formula; symmetry; system; functional; formation energy [eV]
BaSr2InO4F; I4/mcm; neutral Ba vacancy, Ba-rich; ML-r2SCAN; 8.61
As9BFeLa7O36; C2; neutral O monovacancy (VO), O-rich; ML-r²SCAN+U; 2.14